Estimates for ideal, clean interfaces

| Formula | Functional | Remark | Interfacial work of separation [J m⁻²] |
|---|---|---|---|
| orthorhombic BaZnF₄(010) on a cubic ScF₃(110) substrate | ML-estimated r2SCAN+rVV10 | - | 0.81 |
| P63/mmc Ti2AlN(0001) on Im-3m Nb(110) | ML-estimated r2SCAN+rVV10 | - | 4.88 |
| rock-salt InTe(111) on a cubic Ca(111) substrate | ML-estimated r2SCAN+rVV10 | - | 2 |
| I4/mcm W5Si3(100) on Fd-3m ScNi2(100) | ML-estimated r2SCAN+rVV10 | - | 3.55 |
| cubic SrTl(111) on a rhombohedral Ga₂O₃(0001) substrate | ML-estimated r2SCAN+rVV10 | this method failed a lab check: work of separation | 1.85 |
| P6/mmm HfB2(0001) on C2/c Y2MoO6(110) | ML-estimated r2SCAN+rVV10 | this method failed a lab check: work of separation | 2.9 |
| cubic YNiBi(110) on a cubic PbSe(100) substrate | ML-estimated r2SCAN+rVV10 | - | 1.13 |
| Cmcm Pd3Te2(110) on Pmmn Ag3Sn(100) | ML-estimated r2SCAN+rVV10 | - | 1.6 |
| cubic CsPbBr₃(100) on a rhombohedral GeTe(112̄0) substrate | ML-estimated r2SCAN+rVV10 | - | 0.36 |
| hexagonal Ta₄AlC₃(0001) on a cubic TaC(100) substrate | ML-estimated r2SCAN+rVV10 | - | 3.68 |
| bcc Nb(110) on a cubic KHgF₃(110) substrate | ML-estimated r2SCAN+rVV10 | this method failed a lab check: work of separation | 3.7 |
| pyrite-type PdSb₂(100) on a cubic TiN(100) substrate | ML-estimated r2SCAN+rVV10 | - | 1.01 |